These calculated values have been blurred a little, so none is exact

Crystal; Symmetry; Case; Method; Remark; Result
monoclinic ZrO2; -; single Si atom replacing Zr directly beside the Cl-on-O substitution; approximate HSE06; -; CBM-referenced depth of ε(+1/-1) 0.77 eV
4H-SiC; P63mc; arsenic substituting for silicon next to chlorine replacing a carbon atom; approximate HSE06; -; transition level below conduction band (+1/0) 0.39 eV
monoclinic HfO2; P21/c; complex of Al in place of one Hf atom and an O vacancy; approximate HSE06; -; +1/0 level below the conduction band minimum 0.81 eV
β-Si3N4; P63/m; C on the N sublattice as a nearest neighbour of C on the Si sublattice; approximate HSE06; -; +1/0 level below the conduction band minimum 4.56 eV
hexagonal La2O3; P-3m1; substitutional Si on the La site paired with a single F atom replacing O at nearest-neighbour distance; approximate HSE06; -; charge transition level (+2/0) below the conduction band minimum 0.69 eV
h-BN; P63/mmc; Al on B's site next to a vacancy of B; approximate HSE06; "Al_B–v_B(-2) has rearranged away from the named sites; Al_B–v_B(-3) has rearranged away from the named sites; Al_B–v_B(-3) may not be converged"; -2/-3 level below the conduction band minimum 0.73 eV
silicon; -; Bi at a Si site paired with the Si vacancy; approximate HSE06; -; +1/0 level below the conduction band minimum 1.08 eV
α-quartz SiO2; -; S atom occupying an O site next to a Cu interstitial; approximate HSE06; the host may rearrange around S_O–Cu_i(-1); distance of the +1/-1 level below the conduction band 2.02 eV
wurtzite AlN; -; complex of H at an interstitial site and the C_N substitutional defect at nearest-neighbour separation; approximate HSE06; -; E_C − ε(0/-2) 1.3 eV
bixbyite In2O3; -; substitutional Ga on the In site as a nearest neighbour of the Mo_In substitutional defect; approximate HSE06; -; charge transition level (+3/+2) below the conduction band minimum 0.97 eV
zircon-type HfSiO4; -; substitutional La on the Hf site directly beside substitutional F on the O site; approximate HSE06; the host may rearrange around F_O–La_Hf(-2); 0/-2 thermodynamic level below the CBM 1.21 eV
beta-Ga2O3; C2/m; carbon at an oxygen site next to carbon in place of one oxygen atom; approximate HSE06; -; distance of the +1/-1 level below the conduction band 1.45 eV